Machine-learning estimates, not calculations

crystal & theory & remark & work of separation [J/m²] \\
\hline
Fm-3m Rh(100) deposited on Aem2 Bi2TeO5(100) & surrogate r²SCAN+rVV10 & this method failed a lab check: work of separation & 1.4 \\